To the reader: each result here is what a machine-learned model estimates the named functional would give, not a calculation or measurement. Some random noise has been added.

The estimated r2SCAN prediction for the work of separation of a film of In(101) on ScB2(10-11) (aluminium diboride structure) with O impurities at 1.3e15 cm⁻² at the interface (remark: not checked against measurements) is about 0.40 J/m2.
For the interfacial work of separation (both surfaces relaxed, impurity retained by the one that binds it more strongly) of Ni(001) on SiC(110) (zinc blende structure) with an amount of B equivalent to 3/4 ML between them (remark: not checked against measurements), estimated r2SCAN yields 3.0 J/m².
Applied to Au(111) on AlF3(01-12) (rhombohedral trifluoride structure) with H impurities at 2.1e14 cm⁻² trapped beneath the film (remark: not checked against measurements), estimated r2SCAN gives the impurity-modified work of separation as 0.0 J/m².
The estimated r2SCAN+rVV10 relaxed work of separation (cost per unit area of detaching the film, with the impurity on the more favourable face) for the Ag(111)/spinel-type MgAl2O4(001) interface with N impurities at 2.3e14 cm⁻² (remark: this method failed a lab check: a work of adhesion's change between two substrates) is 0.9 J/m².
Estimated r2SCAN puts the relaxed work of separation (cost per unit area of detaching the film, with the impurity on the more favourable face) for Cu(001) on TiSi-ended Mn5Si3-type Ti5Si3(10-11) with C at 0.89 monolayer coverage where the two meet (remark: not checked against measurements) at about 1.91 J/m².
We consider Nb(110) on orthorhombic perovskite-type LaScO3(010) with 12.2 atoms/nm² of F trapped beneath the film (remark: not checked against measurements), for which the estimated r2SCAN work of adhesion (energy per area to part the interface into relaxed surfaces, leaving the impurity where the energy is lower) is 0.83 J/m2.
The estimated r2SCAN+rVV10 number for the relaxed work of separation (impurity left on the energetically preferred surface) of the Cr(110)-on-Y2SiO5(001) (X2 oxyorthosilicate structure) interface carrying Mn at an areal density of 6.2 nm^-2 (remark: this method failed a lab check: a work of adhesion's change between two substrates) is about 1.80 J/m2.
The entry for the NiAl(110)/YF3(010) (β-YF3 structure) stack with C at 0.38 monolayer coverage between the layers (remark: not checked against measurements) records the estimated r2SCAN work of adhesion (energy per area to part the interface into relaxed surfaces, leaving the impurity where the energy is lower) as 0.5 J/m2.
What does estimated r2SCAN give for the work of separation of a layer of Ir(111) on a substrate of fluorite-type CeO2(111) with Cl at 13.5 atoms per nm² sandwiched between them (remark: not checked against measurements)? 0.31 J/m2.
Turning to CoAl(110) bonded to Al-ended AlB2(0001) (aluminium diboride structure) with Cl at 0.62 monolayer coverage in between (remark: not checked against measurements), the estimated r2SCAN impurity-modified work of separation amounts to 0.3 J/m2.
For the TiN(001)/CoSi(001) (FeSi structure) interface after the addition of N at a dose of 7.8e14 cm^-2 (remark: not checked against measurements), the work of separation after relaxation at the estimated r2SCAN level of theory is 1.07 J/m².
Density functional theory with estimated r2SCAN puts the interfacial work of separation (both surfaces relaxed, impurity retained by the one that binds it more strongly) for Ce(001)/TaSi2(10-11) (C40 structure) with 1.2e15 C atoms per square centimetre between film and substrate (remark: not checked against measurements) at 1.75 J/m2.
For the interfacial work of separation (both surfaces relaxed, impurity retained by the one that binds it more strongly) for the NiAl(110)/TiC(110) (rock salt structure) interface with S at a dose of 7.6e14 cm^-2 (remark: this method has passed no lab check, and failed one on pairs that react), the estimated r2SCAN+rVV10 value is 1.0 J/m².
What does estimated r2SCAN+rVV10 give for the relaxed work of adhesion of the interface between Cd(0001) and Al-ended Ti2AlN(0001) (211 MAX structure) containing an amount of B equivalent to 0.86 ML (remark: this method has passed no lab check, and failed one on pairs that react)? 0.9 J/m2.
The estimated r2SCAN+rVV10 functional places the work of adhesion (energy per area to part the interface into relaxed surfaces, leaving the impurity where the energy is lower) for Au(001) in contact with NaCl(110) (rock salt structure) across an interface containing 0.31 ML of O (remark: this method failed a lab check: a work of adhesion's change between two substrates) at 0.4 J/m².
